According to ML-r2SCAN+rVV10 with HSE06 band edges, Cr(110) on HfGeO$_4$(112) (scheelite type) has an n-SBH of 2.2 eV.
At the ML-r2SCAN+rVV10 with HSE06 band edges level, Cd(0001) on LaScO$_3$(100) (orthorhombic perovskite type) shows an n-SBH of 2.3 eV.
At the ML-r2SCAN+rVV10 with HSE06 band edges level, Bi(0001) on Li$_3$PO$_4$(110) (lithiophosphate type) shows an n-SBH of 5.1 eV.
At the ML-r2SCAN+rVV10 with HSE06 band edges level, Ru(0001) on PbWO4(101) (scheelite structure) shows an n-SBH of 1.8 eV.